Sr₅Ge₂Si [#140] by ML-DFT (r2SCAN) -> width of hyperbolic range 0.000 eV
MgPt7As2 [I4/mmm] by ML-DFT (r2SCAN) -> width of hyperbolic range 0.000 eV
BiAlSr [#62] by ML-r2SCAN+rVV10 -> width of hyperbolic range 0.000 eV
Ni₂Ge (dinickel germanide) [#71] by ML-DFT (r2SCAN) -> width of hyperbolic range 0.000 eV
GaIr₄La₂P₃ [#115] by ML-DFT (r2SCAN) -> width of hyperbolic range 0.000 eV
Cu₃VP₂ [#12] by ML-r2SCAN+rVV10 -> width of hyperbolic range 0.000 eV
In₂Ag₃Ga [#63] by ML-DFT (r2SCAN) -> width of hyperbolic range 0.000 eV
MgRu3Cu4 [P4/mmm] by ML-DFT (r2SCAN) -> width of hyperbolic range 0.000 eV
Ir₃Ta₄ [#191] by ML-DFT (r2SCAN) -> width of hyperbolic range 0.000 eV
CaLaPdZn [Amm2] by ML-DFT (r2SCAN) -> width of hyperbolic range 0.000 eV
FeTa₂Zr₂ [#139] by ML-DFT (r2SCAN) -> width of hyperbolic range 0.000 eV
Sn₅Cu₄Ir [#2] by ML-DFT (r2SCAN) -> width of hyperbolic range 0.000 eV